# A fitted model's guesses (not simulated directly)

| Crystal | Symmetry | System | Method | Remark | Result |
|---|---|---|---|---|---|
| RaWNF5 | Cm | - | ML-hybrid DFT (HSE06) | - | static dielectric constant 8.2 |
| ScHf4Ru3Pt2Sn2As2Te | Imm2 | - | ML-hybrid DFT (HSE06) | - | estimated band gap 0.03 eV |
| FeScMo | Fmm2 | - | ML-DFT (r2SCAN) | - | formation energy 0.05 eV/atom |
| AlGaSb2(110) contacted by ErSi | - | - | ML-DFT (r2SCAN) | - | interface energy 0.34 J/m² |
| a-SiO2/a-HfO2 (oxide layer: 50% Ac + 50% Sn) | - | - | ML-DFT (r2SCAN) | a learned potential made the glass; this method failed a lab check; the HfO2 is largely crystalline | threshold shift -0.401 V |
| amorphous Si21Sb12Te46Se21 | - | - | an ML model of a learned potential | - | density 4.44 g/cm³ |
| P63/mmc MnTe(10-12) on Fm-3m SrSe(100) | - | - | ML-r2SCAN+rVV10 | this method failed a lab check | work of separation 0.52 J/m² |
| amorphous silicon aluminum zirconium oxynitride (Al/(Si+Al+Zr) = 0.28, Zr/(Si+Al+Zr) = 0.11, N/(N+O) = 0.73) | - | - | ML-DFT (r2SCAN) | a learned potential made the glass | static dielectric constant 10.3 |
| SrCl2F8 | I422 | (100) surface, from the bulk band edges | ML-r2SCAN+rVV10 | - | ionization energy 8.53 eV |
| InSiNi2Ag2Au2 | C2/m | - | ML-DFT (r2SCAN) | - | estimated band gap 0.00 eV |
| Ba3Li10Ca2Po10 | P1 | - | ML-DFT (r2SCAN) | - | formation energy -1.32 eV/atom |
| C12H12CoN8 | P21/c | N vacancy | ML-r2SCAN with HSE06 band edges | further charges may be stable | transition level above valence band (+1/0) 1.35 eV |
| platinum | - | dilute Nb impurity | ML-DFT (r2SCAN) | - | heat of solution from its element -3.55 eV |
| c-BN(110) contacted by NiGe | - | - | ML-r2SCAN with HSE06 band edges | this method failed a lab check | electron barrier 2.79 eV |
| Sr2PaP3 | C2/m | - | ML-hybrid DFT (HSE06) | - | estimated band gap 1.48 eV |
| Y2BAl | Fmmm | - | ML-DFT (r2SCAN) | - | shear modulus 46.2 GPa |
| ruthenium diantimonide | Pnnm | antimony monovacancy, defect formation energy minimized over growth conditions | ML-r2SCAN with HSE06 band edges | further charges may be stable | formation energy with Fermi level in mid gap 3.04 eV |
| monolayer MoSi2N4 on Sb(0001) | - | - | ML-r2SCAN+rVV10 | - | unrelaxed work of separation 0.24 J/m² |
| Y2CdTe4 | R-3m | - | ML-r2SCAN+rVV10 | - | bulk modulus 29.2 GPa |
| Pr2Zn2I | P-6m2 | (10-13) surface | ML-r2SCAN+rVV10 | - | surface energy 0.92 J/m2 |
| MgFeVW3O14 | P1 | - | ML-r2SCAN+U | without LO-TO splitting | highest zone-center phonon frequency 1028 cm-1 |
| (100) CrFeSn4 surface | I422 | - | ML-DFT (r2SCAN) | - | work function 4.26 eV |
| (112) Zn21Ga3GeSb6As2Au7 surface | P4/nmm | - | an ML model of the study of adsorption in HSE06 (starting from r2SCAN+rVV10's structures) | - | adsorption energy of CO by HSE06 -0.32 eV |
| junction between AlAs0.1875Sb0.8125 and In0.8125Ga0.1875As, coherently strained to (001)-oriented In0.25Al0.75Sb | - | - | ML-HSE06+SOC | this method failed a lab check | electron barrier from the first layer into the second -1.27 eV |